A fitted model's guesses for possibly hypothetical materials (not first-principles results):

When crystalline Zr3TiC4 deposited on a-HfSiO4 is calculated with ML-r²SCAN (remark: a learned potential made the glass), the unrelaxed work of separation is 1.47 J/m².

We ran ML-r²SCAN on crystalline Ti3HfN4 deposited on a-ZrO2 (remark: a learned potential made the glass) and found that its unrelaxed work of separation is 2.23 J/m².

When RuGa deposited on a-HfO2 is calculated with ML-r²SCAN (remark: a learned potential made the glass), the unrelaxed work of separation is 1.14 J/m².

We ran ML-r²SCAN on crystalline Mo3YN4 deposited on a-Al2O3 (remark: a learned potential made the glass) and found that its unrelaxed work of separation is 1.76 J/m².

We ran ML-r²SCAN on Ta3C on amorphous HfO2 (remark: a learned potential made the glass) and found that its unrelaxed work of separation is 3.17 J/m².

When crystalline Co3HfN4 deposited on a-ZrO2, with 4.5 O/nm² at the interface is calculated with ML-r²SCAN (remark: a learned potential made the glass), the unrelaxed work of separation is 3.65 J/m².

We ran ML-r²SCAN on largely disordered IrSr deposited on a-HfO2 (remark: a learned potential made the glass) and found that its unrelaxed work of separation is 3.32 J/m².

We ran ML-r²SCAN on Cd3Mo on amorphous ZrO2 (remark: a learned potential made the glass) and found that its unrelaxed work of separation is 0.68 J/m².

We ran ML-r²SCAN on SbTi on amorphous ZrO2 (remark: a learned potential made the glass) and found that its unrelaxed work of separation is 1.60 J/m².

When largely disordered Ba3Ir deposited on a-HfO2 is calculated with ML-r²SCAN (remark: a learned potential made the glass), the unrelaxed work of separation is 2.56 J/m².

When crystalline IrNb deposited on a-HfO2 is calculated with ML-r²SCAN (remark: a learned potential made the glass), the unrelaxed work of separation is 3.78 J/m².

We ran ML-r²SCAN on crystalline W3TiN4 deposited on a-HfO2 (remark: a learned potential made the glass) and found that its unrelaxed work of separation is 2.39 J/m².

We ran ML-r²SCAN on CaGa deposited on a-Al2O3 (remark: a learned potential made the glass) and found that its unrelaxed work of separation is 2.34 J/m².

When RuV deposited on a-Al2O3 is calculated with ML-r²SCAN (remark: a learned potential made the glass), the unrelaxed work of separation is 2.29 J/m².

When CoV deposited on a-HfO2, with 2 O/nm² at the interface is calculated with ML-r²SCAN (remark: a learned potential made the glass), the unrelaxed work of separation is 3.13 J/m².

We ran ML-r²SCAN on crystalline In3TiC4 deposited on a-ZrO2, with 2 O/nm² at the interface (remark: a learned potential made the glass) and found that its unrelaxed work of separation is 2.93 J/m².